1. (001)-oriented AlGaP2 surface in #115, from the bulk band edges: ML-r²SCAN E_vac − E_VBM 5.31 eV
2. InAlCoF6 in P312, (11-20) surface, from the bulk band edges: ML-r2SCAN+U E_vac − E_VBM 6.54 eV
3. (010)-oriented Mn3O8S8Ta2 surface in #2, from the bulk band edges: ML-r2SCAN+U E_vac − E_VBM 5.43 eV
4. Zn2TeS in I-42d, (101) surface, from the bulk band edges: ML-r2SCAN+rVV10 E_vac − E_VBM 5.84 eV
5. (151)-oriented C4H8Cl4O2Te surface in #63, from the bulk band edges: ML-r2SCAN+rVV10 E_vac − E_VBM 6.61 eV
6. Ra2ZnTeS6 in Fm-3m, (311) surface, from the bulk band edges: ML-r²SCAN E_vac − E_VBM 4.94 eV
7. Mg5TiSn2O11 in Fddd, (011) surface, from the bulk band edges: ML-HSE06 E_vac − E_VBM 7.18 eV
8. (110)-oriented double perovskite Cs2F6InNa surface, from the bulk band edges: ML-r²SCAN E_vac − E_VBM 8.79 eV